Rough figures, taken from calculations and perturbed at random.

The E_seg (bulk → site) obtained with approximate r2SCAN (Ansatz, on VASP's structure) for the Ga-on-Si defect in atomic layer 3 (site 1, next to 4 Si atoms) of the Si/amorphous Ti0.50Si0.50 junction, sample 26 is about -1.08 eV.
Note on Se substituting for Si in the film (site 1, 4 Ti and 3 Si neighbors) of the amorphous Ti0.50Si0.50/Si contact (wide sample 1): E_seg (bulk → site) with approximate HSE06 + SOC is -1.65 eV.
In the approximate HSE06 + SOC description of Si-site As at the junction of amorphous Ti0.50Si0.50 with Si (sample no. 7, layer 2, site no. 1, local environment: 1 Ti, 4 Si), the E_seg (bulk → site) is about -0.2 eV.
For Si-site P at the junction of amorphous Ti0.50(Si,Ge)0.50 with Si0.5Ge0.5 (sample no. 7, layer 3, site no. 1, local environment: 3 Ge, 1 Si), the approximate r2SCAN (VASP, relaxed) E_seg (bulk → site) is about -0.62 eV.
The table lists the approximate r2SCAN (VASP, relaxed) E_seg (bulk → site) for S_Si at the a-Ti0.50(Si,Ge)0.50/Si0.5Ge0.5 interface (layer 1, site 6, neighbors: 3 Ti + 3 Si, wide sample 2) as about -2.9 eV.
In approximate HSE06 + SOC, the E_seg (bulk → site) associated with S_Ge on the film side of the a-Ti0.62(Si,Ge)0.38/Si0.5Ge0.5 interface (site 10, coordinated by 8 Ti and 1 Si, sample 1) is -3.29 eV.
The predicted E_seg (bulk → site) for the B-on-Si defect in atomic layer 4 (site 1, next to 4 Si atoms) of the Si/amorphous Co0.50Si0.50 junction, sample 3, using approximate r2SCAN (VASP, relaxed), is about -0.1 eV.
The approximate r2SCAN (VASP, unrelaxed) prediction for the E_seg (bulk → site) of Sb substituting for Si on the film side of the interface between Si and amorphous Ti0.50Si0.50 (sample 3, site 4, coordinated by 7 Ti and 3 Si) is about 0.52 eV.
The E_seg (bulk → site) for Si-site As at the junction of amorphous Ti0.50(Si,Ge)0.50 with Si0.5Ge0.5 (sample no. 12, layer 3, site no. 2, local environment: 2 Ge, 2 Si), according to approximate HSE06 (VASP, unrelaxed), is -0.73 eV.
The approximate r2SCAN (VASP, relaxed) prediction for the E_seg (bulk → site) of Si-site Al at the junction of amorphous Ti0.50(Si,Ge)0.50 with Si0.5Ge0.5 (sample no. 3, layer 4, site no. 1, local environment: 1 Ge, 3 Si) is about -0.11 eV.
Note that the approximate HSE06 + SOC E_seg (bulk → site) for the sulfur dopant occupying germanium site 3, surrounded by 4 Ti and 3 Si, in the film of an a-Ti0.50(Si,Ge)0.50-on-Si0.5Ge0.5 contact (wide sample 3) is -2.19 eV.
Using approximate HSE06 + SOC, we find that the E_seg (bulk → site) for a-Ti0.50(Si,Ge)0.50/Si0.5Ge0.5 (contact sample 22, dopant: Sb on Ge, plane 4, site 3, NN: 2 Ge, 2 Si) is -0.40 eV.
Our approximate HSE06 (Ansatz, unrelaxed) estimate of the E_seg (bulk → site) for P replacing Si in atomic layer 3 of the interface between amorphous Ti0.50(Si,Ge)0.50 and Si0.5Ge0.5 (site 1, coordinated to 1 Ge and 3 Si, wide sample 10) is about -0.67 eV.
If you need the E_seg (bulk → site) for Al_Ge at the a-Ti0.33(Si,Ge)0.67/Si0.5Ge0.5 interface (layer 3, site 4, neighbors: 1 Ti + 1 Ge + 3 Si, sample 4), approximate HSE06 + SOC gives about -0.78 eV.
With approximate r2SCAN (VASP, relaxed, k points: 4), the E_seg (bulk → site) for a-Ti0.62(Si,Ge)0.38/Si0.5Ge0.5 contact sample 4 with interstitial P in the film (site 1, neighbors: 4 Ti, 2 Ge, 1 Si) is about -1.1 eV.
With the approximate HSE06 (VASP, unrelaxed, k points: 2) functional, the E_seg (bulk → site) for Al for Ge in the film (site 13, with 8 Ti and 1 Si as neighbours) at a contact of amorphous Ti0.50(Si,Ge)0.50 on Si0.5Ge0.5, sample 3 works out to about -0.3 eV.
Within approximate r2SCAN (VASP, unrelaxed, k points: 4, spin orbit: False), the E_seg (bulk → site) for a-Ti0.50(Si,Ge)0.50/Si0.5Ge0.5 (contact sample 10, dopant: In on Ge, plane 3, site 3, NN: 2 Ge, 2 Si) comes to about -0.5 eV.
For the Se-on-Si defect in atomic layer 2 (site 2, next to 4 Si atoms) of the Si/amorphous Ni0.50Si0.50 junction, sample 4, the E_seg (bulk → site) at the approximate r2SCAN (VASP, unrelaxed) level of theory is about -1.2 eV.
